Surrogate-model predictions

With ML-predicted r²SCAN+rVV10, we obtain for dicobalt silicide (101) on manganese arsenide (10-10) an interfacial work of separation of 2.89 J/m².

With ML-predicted r²SCAN+rVV10, we obtain for Cmc21 Gd3GaO6(110) on P42/nmc HfO2(001) an interfacial work of separation of 1.6 J/m².

With ML-predicted r²SCAN+rVV10, we obtain for lithium(111) on nickel monoboride (010) an interfacial work of separation of 2.32 J/m².

With ML-predicted r²SCAN+rVV10, we obtain for tantalum diboride (0001) on dysprosium(10-11) an interfacial work of separation of 4.35 J/m².